compound	functional	remark	Ev(β-Al0.25In0.5Ga1.25O3) - Ev(β-In0.25Ga1.75O3) [eV]
interface of β-Al0.25In0.5Ga1.25O3 with β-In0.25Ga1.75O3, coherently strained to (−201)-oriented β-Al0.75Ga1.25O3	an ML model of a dielectric-dependent hybrid + spin-orbit coupling	this method failed a lab check	0.25